# Values estimated by a neural network for materials that may not exist (not simulated directly)

We ran ML-r²SCAN on Hf$_4$Co$_9$Cu$_6$Rh$_5$ (Cm) and found that its single-crystal elastic constant C33 is 289 GPa. We ran ML-r²SCAN+rVV10 shifted to the HSE06 gap on RbLiGa$_2$F$_8$ (R-3) and found that its long-wavelength refractive-index anisotropy is 0.006.